Task: estimate the ML-r2SCAN result for Rh₂BSb [No. 26].
Answer: lowest plasmon energy 19.6 eV

Task: estimate the ML-r2SCAN result for Y3Cu8Si3 [Immm].
Answer: lowest plasmon energy 15.0 eV